crystal & symmetry & theory & result \\
\hline
Rh3W5Au14 & Immm & ML-r2SCAN & plasma frequency 3.76 eV \\
CaAg6Sn2 & P-3c1 & ML-r2SCAN+rVV10, from the Fermi surface & average plasma frequency 4.68 eV \\
Sr2RuAl & P6_3cm & ML-r2SCAN & plasma frequency 3.19 eV \\
Fe6Ga2Cu & C2/m & ML-r2SCAN & plasma frequency 5.46 eV \\